compound & space group & method & remark & estimated least direct gap [eV] \\
\hline
FeSeF & P4/nmm & ML-HSE06 & - & 1.51 \\
MgBi2O4 & Imma & ML-r2SCAN+rVV10 & - & 1.97 \\
DyVO3 & Pnma & ML-HSE06 & 4f levels left out & 2.59 \\
Si$_{14}$Rh$_{4}$C$_{17}$ & R3m & ML-HSE06 & - & 1.48 \\
Zn$_{2}$SbAs & P2$_{1}$3 & ML-HSE06 & - & 1.04 \\
Cu$_{2}$MgP$_{2}$O$_{8}$ & P$\bar{1}$ & ML-r2SCAN+U & - & 2.34 \\
Ta$_{3}$CuO$_{8}$ & P2$_{1}$/c & ML-r2SCAN+U & - & 1.49 \\
RbYMgBr6 & P-31c & ML-HSE06 & - & 5.65 \\
C6H20ZrV2O12 & P-1 & ML-HSE06 & - & 4.22 \\
BaSr2CaSe4 & P2/m & ML-HSE06 & - & 2.94 \\
Ru$_{2}$Ba$_{3}$O$_{8}$ & C2/m & ML-r²SCAN & - & 0.65 \\
Ag$_{3}$Cu$_{2}$Fe$_{2}$KF$_{14}$ & C2 & ML-HSE06 & - & 3.19 \\